Source of all values: a machine-learned model estimating the named method's output, not calculations or measurements. Some random noise has been added.

The binding energy (positive if they attract) (between neutral defects) for an Au–Ni defect pair (AuSi–NiSi) in zinc-blende SiGe (long-range-ordered alloy), according to ML-estimated DFT-HSE06, is 0.30 eV.
Checked the ML-estimated DFT-HSE06 trap binding energy (last interstitial only, all species neutral, positive if trapped) for the Na interstitial trapped by a single ZnV defect in elemental silicon (Si) and got about 2.7 eV.
Q: What is the ML-estimated DFT-HSE06 trapping energy (energy released when the neutral cluster binds one more neutral interstitial) for a vacancy decorated with one Be on adjacent substitutional sites in diamond-cubic Ge with the S interstitial attached? A: 4.25 eV.
Our ML-estimated DFT-HSE06 estimate of the binding energy of the added interstitial for the Cu interstitial held at the vacancy-dopant cluster Ge2V in silicon-I (remark: all defects neutral) is about 3.6 eV.
This section concerns Ni$_{Ge}$-Ti$_{i}$ in diamond-cubic germanium (Fd$\bar{3}$m, no. 227), whose complex binding energy (neutral defects, isolated defects minus complex) in ML-estimated DFT-HSE06 is about 2.4 eV.
In this work, the binding energy (positive if they attract) (between neutral defects) for Mg on Si's site next to interstitial F in zinc-blende SiGe (F-43m, an ordered alloy) at the ML-estimated DFT-HSE06 level is 1.17 eV.
The ML-estimated DFT-HSE06 pair binding energy (isolated defects minus complex) for neutral pair from neutral constituents for a pair made of Ca on the Ge site and C in an interstitial position in zinc-blende Si₀.₅Ge₀.₅ (long-range-ordered alloy) is 1.8 eV.
The binding energy Eb (neutral pair from neutral constituents, isolated defects minus complex) for the Br_Si–Ga_Si pair in Si, according to ML-estimated DFT-HSE06, is 1.82 eV.
